Approximate values from a learned model for known or invented materials

With ML-r2SCAN+rVV10, we obtain for the NaF(100)/HfMo2(100) interface a shortest distance across of 2.19 Å.